Machine-learning estimates, not calculations

estimated HSE06 run on corundum (Al2O3), Ca substituting for Al adjacent to F substituting for O finished: complex binding energy (energy cost of separating the pair) for neutral pair from neutral constituents = 8.02 eV
ML-predicted HSE06 run on ZrO2 [No. 137], As(i) diffusion, tetragonal, 5+ charge state finished: migration barrier = 2.69 eV
ML-HSE06 run on SiC [No. 186], diffusion of the Au(Si)-V(Si) complex, 4H, neutral charge state finished: migration barrier = 4.41 eV
estimated r2SCAN run on AlN, Pd(i) diffusion, 2+ charge state finished: migration barrier = 1.45 eV
estimated HSE06 run on alpha-quartz SiO2, F substituting for O adjacent to Na substituting for Si (remark: shallow levels aren't counted) finished: double acceptor level (2-/-) above Ev = 3.61 eV
ML-predicted HSE06 run on monoclinic HfO2 [P21/c], Be on Hf's site next to Se on O's site finished: complex binding energy (energy cost of separating the pair) for (Be(Hf)–Se(O))•••••• formed from Be(Hf)× + Se(O)•••••• = 4.78 eV
surrogate HSE06 run on InP, Mo substituting for In adjacent to a H interstitial defect (remark: shallow levels aren't counted) finished: double donor level (+/2+) above Ev = 0.69 eV
surrogate HSE06 run on HfZrO4 [Pc], N on O's site next to Zn on Hf's site, an ordered alloy (remark: shallow levels aren't counted) finished: triple donor level (2+/3+) below Ec = 4.01 eV